Surrogate-model predictions

| compound | symmetry | system | functional | result |
|---|---|---|---|---|
| tetragonal TiSrO₃ | I4/mcm | Zr_Ti–S_O complex | estimated HSE06 | pair binding energy for S_O (q = +4) + Zr_Ti (q = 0) -> (S_O-Zr_Ti) (q = +4) (positive if bound) -0.15 eV |
| monoclinic ZrO₂ | P2₁/c | P_Zr–P_O complex | surrogate HSE06 | pair binding energy for P_O (q = -1) + P_Zr (q = +1) -> (P_O-P_Zr) (q = 0) (positive if bound) 2.04 eV |
| hafnium zirconium oxide HfZrO₄ | Pc | Fᵢ–Y_Hf complex, compositionally ordered alloy | ML-HSE06 | pair binding energy for Y_Hf (q = -1) + Fᵢ (q = -1) -> (Y_Hf-Fᵢ) (q = -2) (positive if bound) 0.22 eV |
| hexagonal GaN | - | Beᵢ–Hf_Ga complex | estimated HSE06 | pair binding energy for neutral defects (positive if bound) -0.18 eV |